This document contains no calculations or measurements, only machine-learned estimates of what each named method would give. Some random noise has been added.

Checked the estimated r2SCAN interface segregation energy for a single fluorine interstitial at the interface of Ge(100) with an overlayer of In (remark: an idealized interface) and got -1.56 eV.
Note on a single platinum interstitial located at the Ge(111)/Gd5Si3 boundary (remark: an idealized interface): segregation energy with estimated r2SCAN is about -3.6 eV.
Applied to the interface between Pd(001) and InTaO4(-111) (wolframite structure) containing boron at 4.2 atoms per nm² (remark: this method failed a lab check: a work of adhesion's change between two substrates), estimated r2SCAN+rVV10 gives the relaxed work of separation (impurity left on the energetically preferred surface) as 1.25 J m⁻².
The estimated r2SCAN segregation energy (minimum dopant energy over interface sites minus its energy within the semiconductor) for the Ti3Rh5/Si(110) interface with a single indium atom replacing Si (remark: an idealized interface) is -1.3 eV.
With estimated HSE06, the pairing energy for neutral defects (energy cost of separating the pair) for the Ni–Co complex (Ni_{i}–Co_{In}) in ZB InP is 1.1 eV.
